Surrogate-model predictions

{"formula": "CuPd(110)/C-ended tungsten carbide-type WC(0001) stack", "xc": "surrogate r2SCAN+rVV10", "remark": "this method has passed no lab check, and failed one on pairs that react", "ideal work of separation [J/m²]": 4.38}
{"formula": "YB₂(112̄0)/Ag(111) stack", "xc": "surrogate r2SCAN+rVV10", "ideal work of separation [J/m²]": 1.94}
{"formula": "InGaP₂(112) [zincblende (110)]/PtO₂(010) stack", "xc": "surrogate r2SCAN+rVV10", "ideal work of separation [J/m²]": 2.67}
{"formula": "Pnnm CrB4(101) on Fm-3m ScAs(100)", "xc": "surrogate r2SCAN+rVV10", "ideal work of separation [J/m²]": 2.06}
{"formula": "Mo₂B(211)/Pt(111) stack", "xc": "surrogate r2SCAN+rVV10", "ideal work of separation [J/m²]": 5.03}
{"formula": "ZrN(100)/ScS(100) stack", "xc": "surrogate r2SCAN+rVV10", "ideal work of separation [J/m²]": 1}
{"formula": "Fm-3m Na2S(110) on I-42d CuGaSe2(110)", "xc": "surrogate r2SCAN+rVV10", "ideal work of separation [J/m²]": 0.64}
{"formula": "TiTe₂(0001)/GaF₃(0001) stack", "xc": "surrogate r2SCAN+rVV10", "remark": "this method failed a lab check: work of separation", "ideal work of separation [J/m²]": 0.19}
{"formula": "P63/mcm Hf5Ge3(10-10) on I-42d ZnGeAs2(110)", "xc": "surrogate r2SCAN+rVV10", "remark": "this method failed a lab check: work of separation", "ideal work of separation [J/m²]": 2.57}
{"formula": "PdAs₂(100)/Mo₃B₂(100) stack", "xc": "surrogate r2SCAN+rVV10", "ideal work of separation [J/m²]": 3.09}
{"formula": "Pt₂Ge(101̄0)/BaPd(010) stack", "xc": "surrogate r2SCAN+rVV10", "ideal work of separation [J/m²]": 1.91}
{"formula": "Nb(110)/MnP-type NiGe(210) stack", "xc": "surrogate r2SCAN+rVV10", "remark": "this method has passed no lab check, and failed one on pairs that react", "ideal work of separation [J/m²]": 3.36}